Estimates for ideal, clean interfaces

Formula	Theory	Remark	Work of separation W_sep [J m-2]
rhombohedral AlF₃(112̄0)/rhombohedral TlSbTe₂(0001) interface	ML-predicted r2SCAN+rVV10	-	0.2
hexagonal Co(0001)/antifluorite Na₂O(111) interface	ML-predicted r2SCAN+rVV10	this method failed a lab check: work of separation	0.6
hexagonal Zr₅Al₃C(101̄0)/cubic BaMoO₃(110) interface	ML-predicted r2SCAN+rVV10	-	2.4
orthorhombic IrGe(001)/β′-TaRu(111) interface	ML-predicted r2SCAN+rVV10	-	4.1
cubic NbO(110)/rock-salt NiO(100) interface	ML-predicted r2SCAN+rVV10	this method failed a lab check: work of separation	1.3
cubic PtAl(111)/rhombohedral Ba₂NF(011̄2) interface	ML-predicted r2SCAN+rVV10	this method failed a lab check: work of separation	1.5
body-centered tetragonal In(110)/hexagonal PtSb(101̄0) interface	ML-predicted r2SCAN+rVV10	-	1.5
orthorhombic Mo₂C(010)/orthorhombic NbB(001) interface	ML-predicted r2SCAN+rVV10	-	4.7
cubic TiW(111) [bcc (111)]/rock-salt HoS(100) interface	ML-predicted r2SCAN+rVV10	-	2.3
cubic ThN(100)/fcc Co(111) interface	ML-predicted r2SCAN+rVV10	-	2.9
fcc Co(100)/SiO₂(101) [P4₁2₁2] interface	ML-predicted r2SCAN+rVV10	this method failed a lab check: work of separation	1.8
monoclinic NbSe₃(001)/fcc Ni(100) interface	ML-predicted r2SCAN+rVV10	-	2.5
cubic VN(100)/perovskite PrScO₃(100) interface	ML-predicted r2SCAN+rVV10	this method failed a lab check: work of separation	1.4
orthorhombic Pd₇Se₄(010)/cubic YbHg(100) interface	ML-predicted r2SCAN+rVV10	-	3.1
tetragonal Ni₃P(100)/orthorhombic As₂O₅(100) interface	ML-predicted r2SCAN+rVV10	this method failed a lab check: work of separation	2.3
I4/mmm TiGa3(001) on P63/mcm Ti5Si3(0001)	ML-predicted r2SCAN+rVV10	-	3.1
Fm-3m Co2MnGe(111) on P4/nmm LaOF(101)	ML-predicted r2SCAN+rVV10	this method failed a lab check: work of separation	1.7
tetragonal Ta₄N₅(100)/bcc Li(100) interface	ML-predicted r2SCAN+rVV10	-	2.5
P-3m1 Sb2Te(0001) on P63/mmc TaS2(0001)	ML-predicted r2SCAN+rVV10	-	0.4
tetragonal AlGaAs₂(001) [zincblende (100)]/cubic PbTiO₃(100) interface	ML-predicted r2SCAN+rVV10	-	1.3
orthorhombic HfSi₂(010)/cubic BaSnO₃(100) interface	ML-predicted r2SCAN+rVV10	this method failed a lab check: work of separation	2.7
orthorhombic Si₂CN₄(100)/monoclinic MgWO₄(010) interface	ML-predicted r2SCAN+rVV10	-	1.4
orthorhombic Rb₂PtS₂(001)/cubic SrTe(100) interface	ML-predicted r2SCAN+rVV10	-	0.2
Pd(111)/RhSi(001) interface	ML-predicted r2SCAN+rVV10	this method has passed no lab check, and failed one on pairs that react	3.6
R-3 MgPSe3(0001) on P63mc GaN(0001)B	ML-predicted r2SCAN+rVV10	-	0.6
Pm-3m NiAl(110) on P-1 Mg2V2O7(001)	ML-predicted r2SCAN+rVV10	this method failed a lab check: work of separation	0.9
Fd-3m CoCr2O4(110) on F-43m AlAs(110)	ML-predicted r2SCAN+rVV10	-	1.9
kagome CoSn(202̄1)/hexagonal PbI₂(0001) interface	ML-predicted r2SCAN+rVV10	this method failed a lab check: work of separation	0.3
HfO₂(010) [Pbca]/cubic RbI(110) interface	ML-predicted r2SCAN+rVV10	-	0.5
P4/mmm NbRu(110) on Fm-3m VN(100)	ML-predicted r2SCAN+rVV10	-	3.1
Pnnm RuP2(101) on Cmce LaOS(201)	ML-predicted r2SCAN+rVV10	-	1.2
monoclinic Pt₃Si(110)/cubic Ge(100) interface	ML-predicted r2SCAN+rVV10	this method failed a lab check: work of separation	2.5